Estimates for ideal, clean interfaces

According to ML-predicted r²SCAN+rVV10, a film of β-Mo2N (001) on cubic RbAu (110) (remark: this method failed a lab check: work of separation) has a work of separation (WoS) of 1.22 J m⁻².
According to ML-predicted r²SCAN+rVV10, Pm-3m AuZn(111) on Cmc21 Bi2SiO5(100) (remark: this method failed a lab check: work of separation) has a work of separation (WoS) of 1.31 J m⁻².
According to ML-predicted r²SCAN+rVV10, a film of tetragonal TiAl (001) on C15 YRh2 (111) has a work of separation (WoS) of 3.63 J m⁻².
At the ML-predicted r²SCAN+rVV10 level, a film of tetragonal TaO2 (100) on cubic FeCo (110) shows a work of separation (WoS) of 2.01 J m⁻².
According to ML-predicted r²SCAN+rVV10, a film of cubic LaTe (100) on tetragonal CuAu (101) has a work of separation (WoS) of 1.82 J m⁻².
At the ML-predicted r²SCAN+rVV10 level, a film of monoclinic Ni3Sn4 (100) on orthorhombic Ta3N5 (001) (remark: this method failed a lab check: work of separation) shows a work of separation (WoS) of 2.22 J m⁻².
According to ML-predicted r²SCAN+rVV10, Pnnm CaCl2(010) on R-3m RbNdS2(10-14) has a work of separation (WoS) of 0.52 J m⁻².
According to ML-predicted r²SCAN+rVV10, a film of tetragonal Sn (100) on hexagonal SrAg5 (0001) has a work of separation (WoS) of 1.64 J m⁻².
According to ML-predicted r²SCAN+rVV10, a film of bcc Li (111) on C15 MgCu2 (111) has a work of separation (WoS) of 2.38 J m⁻².
At the ML-predicted r²SCAN+rVV10 level, a film of cubic LaRh2 (100) on orthorhombic Ti9Se2 (010) shows a work of separation (WoS) of 2.91 J m⁻².
At the ML-predicted r²SCAN+rVV10 level, I4/mmm MoSi2(110) on R-3m NaRhO2(0001) (remark: this method failed a lab check: work of separation) shows a work of separation (WoS) of 0.91 J m⁻².
At the ML-predicted r²SCAN+rVV10 level, a film of orthorhombic K2Se3 (100) on P-AuBr (001) shows a work of separation (WoS) of 0.18 J m⁻².
According to ML-predicted r²SCAN+rVV10, a film of orthorhombic InI (010) on cubic BeS (100) has a work of separation (WoS) of 0.79 J m⁻².
At the ML-predicted r²SCAN+rVV10 level, In (101) on top of Mg-terminated MgB2 (0001) (aluminium diboride structure) (remark: this method has passed no lab check, and failed one on pairs that react) shows an interfacial cleavage energy of 1.45 J m⁻².
At the ML-predicted r²SCAN+rVV10 level, a film of monoclinic Ta2Se3 (10-1) on hexagonal La (0001) shows a work of separation (WoS) of 1.69 J m⁻².
According to ML-predicted r²SCAN+rVV10, a film of TiSi2 (021) (Cmcm) on chalcopyrite CuBS2 (101) (remark: this method failed a lab check: work of separation) has a work of separation (WoS) of 1.59 J m⁻².
At the ML-predicted r²SCAN+rVV10 level, a film of hexagonal MoC (11-20) on orthorhombic LaFeO3 (100) (remark: this method failed a lab check: work of separation) shows a work of separation (WoS) of 1.51 J m⁻².
At the ML-predicted r²SCAN+rVV10 level, a film of C15 PrMg2 (100) on anti-Ruddlesden-Popper Ca4P2O (001) (remark: this method failed a lab check: work of separation) shows a work of separation (WoS) of 1.29 J m⁻².
According to ML-predicted r²SCAN+rVV10, Na (110) on top of YPO4 (100) (zircon structure) (remark: this method failed a lab check: a work of adhesion's change between two substrates) has an interfacial cleavage energy of 0.65 J m⁻².
At the ML-predicted r²SCAN+rVV10 level, a film of cubic TbHg (110) on L12 ThRh3 (111) shows a work of separation (WoS) of 3.05 J m⁻².
At the ML-predicted r²SCAN+rVV10 level, a film of orthorhombic Nb2C (100) on β-W (100) shows a work of separation (WoS) of 5.78 J m⁻².
At the ML-predicted r²SCAN+rVV10 level, a film of anti-ThCr2Si2-type La2BiO2 (103) on bcc Li (100) shows a work of separation (WoS) of 1.05 J m⁻².
At the ML-predicted r²SCAN+rVV10 level, a film of cubic YPd3 (110) on tetragonal ZnGeAs2 (101) (remark: this method failed a lab check: work of separation) shows a work of separation (WoS) of 2.23 J m⁻².
According to ML-predicted r²SCAN+rVV10, a film of hexagonal K3Bi (10-11) on rhombohedral Tl2O (0001) has a work of separation (WoS) of 0.43 J m⁻².
At the ML-predicted r²SCAN+rVV10 level, a film of cubic ScPd3 (111) on cubic Tl2PtCl6 (100) (remark: this method failed a lab check: work of separation) shows a work of separation (WoS) of 0.87 J m⁻².
At the ML-predicted r²SCAN+rVV10 level, a film of hexagonal Hf5Ge3 (0001) on cubic ZnSe (111)A (remark: this method failed a lab check: work of separation) shows a work of separation (WoS) of 2.24 J m⁻².
At the ML-predicted r²SCAN+rVV10 level, a film of tetragonal WSi2 (001) on trigonal SrMg2Sb2 (0001) (remark: this method failed a lab check: work of separation) shows a work of separation (WoS) of 1.26 J m⁻².
At the ML-predicted r²SCAN+rVV10 level, a film of cubic CoSi2 (110) on orthorhombic RuAs2 (010) (remark: this method failed a lab check: work of separation) shows a work of separation (WoS) of 2.6 J m⁻².
According to ML-predicted r²SCAN+rVV10, Cu(001) on GeO2(101) (rutile structure) (remark: this method failed a lab check: a work of adhesion's change between two substrates) has an interfacial cleavage energy of 1.68 J m⁻².
At the ML-predicted r²SCAN+rVV10 level, a film of hexagonal NiSb (10-11) on cubic CrN (100) (remark: this method failed a lab check: work of separation) shows a work of separation (WoS) of 2.06 J m⁻².
At the ML-predicted r²SCAN+rVV10 level, a film of tetragonal Ba2Nb5O9 (001) on monoclinic Bi2O3 (010) (remark: this method failed a lab check: work of separation) shows a work of separation (WoS) of 0.75 J m⁻².
At the ML-predicted r²SCAN+rVV10 level, Na (110) on top of HfSiO4 (100) (zircon structure) (remark: this method failed a lab check: a work of adhesion's change between two substrates) shows an interfacial cleavage energy of 0.68 J m⁻².